README: all listed values are machine-learned estimates of what the stated method would give and should not be cited as calculations or measurements. Some random noise has been added.

System: Ag(111)/SiO2(101) (α-cristobalite structure) with B at a dose of 1.3e15 cm^-2 between film and substrate (remark: this method failed a lab check: a work of adhesion's change between two substrates); functional: ML-predicted r2SCAN+rVV10; relaxed film-substrate work of separation: 0.30 J/m².
Property: binding energy (drop in energy from two distant neutral defects to one neutral pair); system: a substitutional S atom paired with a single Ta interstitial at nearest-neighbour distance in Ge; ML-predicted HSE06 value: about 1.9 eV.
With exchange and correlation described by ML-predicted r2SCAN, the segregation energy (energy change on moving the dopant from inside the semiconductor to its most stable interface site) for the Zn_i defect at the Si(001) face beneath a layer of TaAl3 (remark: an idealized interface) is about -1.0 eV.
Based on ML-predicted HSE06, the binding energy (separated minus paired, all defects neutral) for the nearest-neighbour pair of Se occupying one Ge site and interstitial Mo in germanium is estimated at 1.0 eV.
Note on the Hf_i defect at an interface site in the Cd/Si(001) stack (remark: an idealized interface): segregation energy (dopant energy at the best interface site minus that inside the semiconductor) with ML-predicted r2SCAN is -1.66 eV.
Next is the nearest-neighbour pair of one Pd atom in an interstitial position and W substituting for Ge in germanium, where ML-predicted HSE06 puts the pair binding energy (neutral charge states, negative if unbound) at 1.3 eV.
ML-predicted r2SCAN puts the work of separation (relaxed, with the impurity staying on whichever surface gives the lower energy) for Ir(111) on O-ended delafossite-type PtCoO2(0001) with 1/4 ML of H trapped beneath the film (remark: not checked against measurements) at 1.0 J/m2.
